Estimates, from a fitted model

# ML-estimated forbidden gap [eV]; ML-estimated room-temperature thermal conductivity [W/mK]; ML-estimated Youngs modulus [GPa]; ML-estimated bulk modulus B [GPa]
RbTeF3: 3.11, 1.00, 27.3, 21.5
Ni0.89Sr0.11O: 3.43, 7.8, 213, 171
Gd0.85Y0.15AlO3: 7.05, 4.82, 293, 201
PdCl4: 1.42, 3.26, 20.5, 15.7
Rb0.5Cs1.5PtCl6: 2.04, 0.64, 16.8, 12.1
Tl4Zn(GeSe3)2: 1.54, 0.390, 27.7, 23.8
K0.05Tl0.95PbI3: 2.20, 0.264, 19.3, 15.2
AgZn0.99Ni0.01F3: 4.51, 2.04, 76, 89
Li1.884Ge1.885B0.22O4.779 (Ccc2): 5.57, 4.18, 108, 72
TlGdO2: 2.75, 1.64, 89, 83
Ag0.75Cs0.25I: 3.07, 0.170, 12.8, 10.9
Ge0.07Pb0.93S: 0.62, 1.24, 65, 48.3
As0.1ZnSe0.9: 2.25, 5.5, 76, 63
La2Ge1.5Sn0.5Se7: 1.46, 0.68, 49.5, 40.7
CrO2.7S0.3: 1.88, 5.9, 135, 106
Mg(NH3)2Br2: 5.62, 1.86, 31.0, 21.6